Estimates for ideal, clean interfaces

When Pd(001)/Hf-terminated HfB2(0001) is calculated with ML-r2SCAN+rVV10 (remark: this method has passed no lab check, and failed one on pairs that react), the work of separation (WoS) is 5.95 J m-2.

When Pm-3m TmAu(110) on F-43m ZnSe(110) is calculated with ML-r2SCAN+rVV10 (remark: this method failed a lab check: work of separation), the work of interfacial separation is 1.44 J m-2.

When Ta(100) [Im-3m]/Ti2O3(01-12) [R-3c] is calculated with ML-r2SCAN+rVV10, the work of interfacial separation is 2.77 J m-2.

We ran ML-r2SCAN+rVV10 on Fe3Al(110) [Fm-3m]/Li3P(10-10) [P63/mmc] (remark: this method failed a lab check: work of separation) and found that its work of interfacial separation is 1.18 J m-2.

We ran ML-r2SCAN+rVV10 on NbPd3(001) [I4/mmm]/Ta2C(0001) [P-3m1] and found that its work of interfacial separation is 5.46 J m-2.

We ran ML-r2SCAN+rVV10 on TaNi2(001) [I4/mmm]/SrMg2Bi2(10-11) [P-3m1] (remark: this method failed a lab check: work of separation) and found that its work of interfacial separation is 1.76 J m-2.

When GaP(100) [F-43m]/MoO3(100) [Pnma] is calculated with ML-r2SCAN+rVV10, the work of interfacial separation is 0.87 J m-2.

When Pm-3m ZrRh3(110) on P4/mmm NbIr(110) is calculated with ML-r2SCAN+rVV10, the work of interfacial separation is 5.28 J m-2.

We ran ML-r2SCAN+rVV10 on Co(10-10) [P63/mmc]/Zr(0001) [P63/mmc] and found that its work of interfacial separation is 4.52 J m-2.

When ErMg(110) [Pm-3m]/NbRh3(111) [Pm-3m] is calculated with ML-r2SCAN+rVV10, the work of interfacial separation is 3.74 J m-2.

We ran ML-r2SCAN+rVV10 on Rh(111) [Fm-3m]/CdS(10-10) [P63mc] (remark: this method failed a lab check: work of separation) and found that its work of interfacial separation is 1.74 J m-2.

We ran ML-r2SCAN+rVV10 on NbN(10-11) [P-6m2]/PtCoO2(01-12) [R-3m] and found that its work of interfacial separation is 3.65 J m-2.

When YZn(100) [Pm-3m]/SiO2(001) [I-42d] is calculated with ML-r2SCAN+rVV10 (remark: this method failed a lab check: work of separation), the work of interfacial separation is 3.35 J m-2.

We ran ML-r2SCAN+rVV10 on Ni5Ge3(100) [C2]/PdGa(111) [P213] and found that its work of interfacial separation is 3.01 J m-2.

When ThSe(100) [Fm-3m]/AuSn(10-11) [P63/mmc] is calculated with ML-r2SCAN+rVV10, the work of interfacial separation is 1.56 J m-2.

We ran ML-r2SCAN+rVV10 on Pm-3m SrMg(111) on Pm-3m LaB6(111) and found that its work of interfacial separation is 1.8 J m-2.

We ran ML-r2SCAN+rVV10 on Hf(0001) [P63/mmc]/LuS(100) [Fm-3m] and found that its work of interfacial separation is 2.22 J m-2.

We ran ML-r2SCAN+rVV10 on P6/mmm TiB2(0001) on P-31c Ti6O(10-10) and found that its work of interfacial separation is 7.12 J m-2.

When Mo3Ge(110) [Pm-3n]/AgInSe2(110) [I-42d] is calculated with ML-r2SCAN+rVV10 (remark: this method failed a lab check: work of separation), the work of interfacial separation is 2.56 J m-2.

We ran ML-r2SCAN+rVV10 on Ce(111)/TaN-terminated Ta2N(11−21) (remark: this method has passed no lab check, and failed one on pairs that react) and found that its work of separation (WoS) is 3.11 J m-2.

We ran ML-r2SCAN+rVV10 on Gd2BiO2(001) [I4/mmm]/CaUO4(01-12) [R-3m] (remark: this method failed a lab check: work of separation) and found that its work of interfacial separation is 2.73 J m-2.

When Fm-3m SrTe(100) on I4/mmm Ca4Sb2O(001) is calculated with ML-r2SCAN+rVV10, the work of interfacial separation is 0.9 J m-2.

We ran ML-r2SCAN+rVV10 on Al(111) [Fm-3m]/ZrS2(0001) [P-3m1] (remark: this method failed a lab check: work of separation) and found that its work of interfacial separation is 0.61 J m-2.

When NdS(100) [Fm-3m]/Nd2O2Se(01-11) [P-3m1] is calculated with ML-r2SCAN+rVV10 (remark: this method failed a lab check: work of separation), the work of interfacial separation is 1.14 J m-2.

We ran ML-r2SCAN+rVV10 on Ni(111)/B-terminated ReB2(0001) (remark: this method has passed no lab check, and failed one on pairs that react) and found that its work of separation (WoS) is 4.19 J m-2.

When SrSnO3(010) [Pnma]/CdS(100) [F-43m] is calculated with ML-r2SCAN+rVV10, the work of interfacial separation is 1.38 J m-2.

When Hf3Te2(001) [I4/mmm]/HfO2(100) [Pca21] is calculated with ML-r2SCAN+rVV10 (remark: this method failed a lab check: work of separation), the work of interfacial separation is 0.54 J m-2.

We ran ML-r2SCAN+rVV10 on LaSF(101) [P4/nmm]/SrTiO3(100) [Pm-3m] and found that its work of interfacial separation is 0.98 J m-2.

We ran ML-r2SCAN+rVV10 on Cu2CdSnTe4(101) [I-42m]/CaSO4(100) [Cmcm] and found that its work of interfacial separation is 0.22 J m-2.

We ran ML-r2SCAN+rVV10 on Li(100) [Im-3m]/V(100) [Im-3m] and found that its work of interfacial separation is 1.68 J m-2.

We ran ML-r2SCAN+rVV10 on CuPd(110) on N-ended Ti3AlN(111) (antiperovskite structure) (remark: this method has passed no lab check, and failed one on pairs that react) and found that its work of separation (WoS) is 3.13 J m-2.

We ran ML-r2SCAN+rVV10 on Bi4Se3(0001) [R-3m]/AlInAs2(100) [P-4m2] [zincblende (110)] (remark: this method failed a lab check: work of separation) and found that its work of interfacial separation is 0.33 J m-2.